Calculated results with some random noise added

approximate HSE06 gives a nearest-neighbor pair of Hf replacing a Si atom and a C_O substitution in α-quartz SiO2 [P3221] (remark: C_O–Hf_Si(+3) has rearranged away from the named sites; C_O–Hf_Si(+3) may not be converged; C_O–Hf_Si(+2) may not be converged; the host may rearrange around C_O–Hf_Si(+2); the host may rearrange around C_O–Hf_Si(+3)) a transition level below conduction band (+3/+2) of 6.67 eV.
approximate HSE06 gives the Cl_C substitutional defect immediately neighbouring the Ga_Si substitutional defect in 4H-SiC a CBM-referenced depth of ε(0/-1) of 0.05 eV.
approximate HSE06 gives Mg substituting for Hf in the first coordination shell of Sn substituting for Hf in monoclinic HfO2 [P21/c] (remark: the host may rearrange around Mg_Hf–Sn_Hf(+1); a lower state of Mg_Hf–Sn_Hf(+1) may be missing) a +1/0 thermodynamic level below the CBM of 5.05 eV.
approximate HSE06 gives Te in place of one Si atom beside Se substituting for Si in diamond cubic Si [Fd-3m] a E_C − ε(+1/0) of -0.48 eV.
approximate HSE06 predicts that P replacing a Si atom next to Si on the N site in β-Si3N4 (remark: P_Si–Si_N(0) can rearrange into a lower defect; P_Si–Si_N(-1) can rearrange into a lower defect; P_Si–Si_N can rearrange into a lower defect) has a 0/-1 thermodynamic level below the CBM of 3.15 eV.